{"compound": "CdZnS2", "space_group": "Pna21", "method": "ML-B3LYP", "remark": "without LO-TO splitting", "highest optical phonon frequency at Γ [cm⁻¹]": 327}
{"compound": "Ga3Ge2", "space_group": "C2", "system": "(10-1) surface", "method": "ML-DFT-r2SCAN", "work function Φ [eV]": 4.5}
{"compound": "LiFe2In3O8", "space_group": "R-3m", "method": "ML-r2SCAN+U", "compression modulus [GPa]": 145}
{"compound": "cubic NaBr(110) deposited on orthorhombic InBr(010), coincidence cell 2", "method": "ML-r2SCAN+rVV10", "remark": "this method failed a lab check", "work of separation (WoS) [J/m²]": 0.3}
{"compound": "Ra2SrY2Cu2PtO10", "space_group": "C2/m", "method": "ML-r2SCAN and HSE06", "total (electronic + ionic) dielectric constant": 15}
{"compound": "BaSb2O6", "space_group": "P-31m", "system": "O vacancy", "method": "ML-DD-RSH-CAM", "remark": "further charges may be stable", "trap level E_t − E_v (0/1+) [eV]": 4.3}
{"compound": "Pb4TiO6", "space_group": "Cc", "system": "(110) face, from the bulk band edges", "method": "ML-DFT-r2SCAN", "ionization potential [eV]": 5.3}
{"compound": "P-421m AgYTe2(101) on Fd-3m MgAl2O4(110)", "method": "ML-r2SCAN+rVV10 with HSE06 band edges", "valence band offset of AgYTe2 with respect to MgAl2O4 [eV]": 3.6}